Estimates for ideal, clean interfaces

Compound & Method & Remark & Work per unit area to separate the interface into two free surfaces [J/m^2] \\
\hline
Pt$_{6}$Si$_{5}$ (001) deposited on rhombohedral InSe (0001) & ML-estimated r2SCAN+rVV10 & this method failed a lab check: work of separation & 0.6 \\
triclinic HfZrO$_{4}$ (001) [baddeleyite (001)] deposited on BaF$_{2}$ (111) & ML-estimated r2SCAN+rVV10 & - & 1.4 \\
TaN (10$\bar{1}$0) (P$\bar{6}$2m) deposited on Sr$_{3}$P$_{4}$ (110) & ML-estimated r2SCAN+rVV10 & this method failed a lab check: work of separation & 2.7 \\
P63/mmc Ta2GaC(0001) on Fm-3m CeO2(110) & ML-estimated r2SCAN+rVV10 & this method failed a lab check: work of separation & 3 \\
P-421c Pd4Se(100) on Cc Cu2GeS3(010) & ML-estimated r2SCAN+rVV10 & this method failed a lab check: work of separation & 2.1 \\
fcc Co (110) deposited on Ti$_{5}$Te$_{4}$ (100) & ML-estimated r2SCAN+rVV10 & - & 2.3 \\
RbTmO$_{2}$ (0001) deposited on SrY$_{2}$O$_{4}$ (100) & ML-estimated r2SCAN+rVV10 & - & 1 \\
Co$_{2}$AlSi$_{2}$ (0001) deposited on trigonal La$_{2}$O$_{3}$ (01$\bar{1}$1) & ML-estimated r2SCAN+rVV10 & this method failed a lab check: work of separation & 1.6 \\
LiO (10$\bar{1}$0) deposited on LaOS (110) & ML-estimated r2SCAN+rVV10 & - & 1.1 \\
C2/m NbAs2(001) on I4/m Hf5Te4(110) & ML-estimated r2SCAN+rVV10 & - & 1.6 \\
Hf$_{2}$Ge (101) deposited on Nb$_{3}$Au (100) & ML-estimated r2SCAN+rVV10 & - & 4 \\
PdTe (10$\bar{1}$0) deposited on V$_{2}$AlC (0001) & ML-estimated r2SCAN+rVV10 & - & 3.3 \\